Estimates, from a fitted model

For each compound: ML-estimated shear modulus G [GPa]; ML-estimated volume per atom [Å³]; ML-estimated energy of formation [eV/atom]
Cr2Al0.95Mg0.05C (P6_3/mmc) is 104 11.3 -0.17
CrSi3 is 136 12.7 -0.21
TiNi2CO6 is 76 9.5 -1.96
Mg2Ge0.343Si0.147Sn0.5Bi0.01 is 38.5 24 -0.30
TaMnMo is 105 14.9 -0.13
Eu2MnSb2 is 24.2 31 -0.99
SrFeS3 is 22.6 22 -1.25
K6Li3AlSb4 is 10.1 32 -0.61
MnGe2 is 60 15.0 -0.07
SiC1.017Co0.0015B0.0135 is 182 10.4 -0.33
Al6P is 40.0 18.2 -0.14
LiYCdGe is 41.3 20 -0.59
GeC is 164 11.9 0.12
N0.9975B0.0025 is 1.19 21 0.06
La2CoIr0.54Ti0.46O6 is 53 12.3 -2.79
Y2Ge2N7 is 83 12.7 -0.72